# Values estimated by a neural network for possibly hypothetical materials (not simulated directly)

At the ML-r2SCAN+rVV10 level, PbC10N2H8Te2 in C2/m shows a universal anisotropy index of 8.

According to ML-r2SCAN+rVV10, AgIn5Se8 in P-42m has a universal anisotropy index of 1.3.